Au(100)/BiOCl monolayer
functional: ML-r2SCAN+rVV10
W_ad (unrelaxed): 0.4 J/m²

AuAl2(111)/ZrNCl monolayer
functional: ML-r2SCAN+rVV10 with HSE06 band edges
remark: this method failed a lab check
electron injection barrier: 0.1 eV

SrCa5Sb4 (C2/m, monoclinic)
functional: ML-r2SCAN and r2SCAN+rVV10
high-frequency relative permittivity: 8

TaBr4Cl in bilayer form
functional: ML-r2SCAN+rVV10
remark: this method failed a lab check
ideal work of separation: 0.20 J/m²

YRh(DyO3)2 (R-3), temperature: 300
functional: ML-r²SCAN
average LTC at 300 K excluding isotope scattering, from r2SCAN Boltzmann transport calculations: 3 W m⁻¹ K⁻¹

HfTiFe2As2 (P4mm)
functional: ML-r²SCAN
E_f: -0.6 eV/atom

CuTaWO7 (Cc)
functional: ML-G0W0 with spin-orbit coupling
predicted band gap: 1.7 eV

CdInSbS (R3m, rhombohedral), missing S atom (VS), at the defect's most favorable μ limit
functional: ML-r2SCAN+rVV10 with HSE06 band edges
remark: further charges may be stable
E_form (E_F at midgap): 1.3 eV